ML estimates for materials that may not exist

Calculations on CaNiO2 [Pmmn] with ML-HSE06, on the structure from r²SCAN+U yield an ε_inf of 4.14.
Calculations on Sr2BNbO6 [C2/m, #12] with ML-hybrid DFT (HSE06) yield an ε_inf of 3.84.
Calculations on CsLa2NbS6 [P2_1/c, #14] with ML-hybrid DFT (HSE06) yield an ε_inf of 6.41.
Calculations on Be8Zn7HgSe16 [Cc, #9] with ML-DFT (r2SCAN) yield an ε_inf of 6.21.